Estimates, from a fitted model

Columns: ML-estimated resistivity ρ [μΩ-cm]; ML-estimated melting point [K]
La11Ge4H9, 141 1500
Sc8B2Se, 94 1700
intermetallic CeFe3Ag, 105 1200
barium zinc carbide BaZn9C2, 72 1100
intermetallic ErLiSn2Mn2, 172 1300
intermetallic VCo, 31.0 1800
intermetallic LuPd0.6Ag1.4Sn, 38.0 1400
Ti2BSe, 54 2100
lithium cobalt carbide LiCoC2 (P-6m2, No. 187), 47.6 1300
YbGe2 (ytterbium digermanide), 59 1300
P63/mmc Sc0.5Zr0.5HfN2, 21.5 3200
Ga4Pt3, 26.2 1200
intermetallic La2CdSn2, 101 1500
P21 CrIr, 18.7 2200
strontium aluminum oxide SrAlO3, 85 2000
Co0.95Cl0.05Si, 115 1600
CoLiP, 73 1300
CsAl9Fe2, 166 1300
CoCeAsO, 358 1900
thulium nickel germanide TmNi2Ge2, 41.5 1600
nickel ruthenium carbide NiRu3C, 63 1700
YGeOs, 179 2100
PSb2, 71 860
SmAsRh, 203 1800
cobalt lanthanum phosphide Co6La6P17, 184 1600
SPd2Si2, 44.2 1200
erbium manganese oxide ErMn4O, 194 1700
intermetallic LaCoGa4, 43.2 1200
NbP0.92As0.08, 74 2300
intermetallic CePtIn3.47Pd0.53 (Cmcm, No. 63), 44.7 1400
I4/mmm DyRh2Be2C, 44.7 1800
vanadium carbide V23C6, 53 2100